Estimates for ideal, clean interfaces

estimated r2SCAN+rVV10 gives a La$_2$Pd$_2$O$_5$(110) (P4$_2$/m)/SnO$_2$(101) (P4$_2$/mnm) stack an interface separation energy of 1.86 J/m^2. estimated r2SCAN+rVV10 predicts that a ZrW$_2$(100) (Fd$\bar{3}$m)/AlP(110) (F$\bar{4}$3m) stack (remark: this method failed a lab check: work of separation) has an interface separation energy of 2.86 J/m^2. estimated r2SCAN+rVV10 predicts that a Ta(110) coating on CaSnO$_3$(001) (remark: this method failed a lab check: a work of adhesion's change between two substrates) has a work of interfacial separation per unit area of 4.23 J/m^2. estimated r2SCAN+rVV10 predicts that a Pd$_2$Si(11$\bar{2}$1) (P$\bar{6}$2m)/Hf(0001) (P6$_3$/mmc) stack has an interface separation energy of 4.01 J/m^2.